Estimated by a model fitted to DFT

zinc(II) selenide, substitutional C on the Zn site next to Mn at an interstitial site by ML-HSE -> E_bind (neutral defects, positive if bound) 1.97 eV
aluminum nitride, substitutional As on the N site next to Mn at an interstitial site by ML-HSE -> E_bind (As_N^+1 + Mn_i^+2 ⇌ (As_N-Mn_i)^+3, positive if bound) 0.41 eV